In5Au2Sn5 [C2/m, monoclinic] | ML-DFT-r2SCAN | imaginary part of the relative permittivity at 633 nm: 23.6
Cu2ScSiS4 [I-42m, tetragonal] | ML-DFT-r2SCAN | optical polarizability: 27.4 Å³ per formula unit
RhSbAs [P21/c], Si on As's site, in the growth that favours it most | ML-r2SCAN with HSE06 band edges (remark: further charges may be stable) | energy of formation for net charge +1 with the electron chemical potential at the VBM: 1.27 eV
YTiSbO6 [P-31c, trigonal] | ML-DFT-r2SCAN | elastic modulus (E): 196 GPa